amorphous Zr0.7Mg0.3O1.7 on monolayer MoS2 | ML-r²SCAN with hybrid band edges (remark: a learned potential made the glass; this method failed a lab check) | electron barrier 2.5 eV
a-Nb0.8Si0.2O1.37N0.15 on top of GaAs | ML-r²SCAN with hybrid band edges (remark: a learned potential made the glass; this method failed a lab check) | electron barrier 0.6 eV